crystal, symmetry, theory, electron-phonon resistivity at 300 K [micro-ohm cm]
Fe₂₁Ni₈Ge₂₄Pd₁₆, No. 187, ML-GGA-PBEsol, 60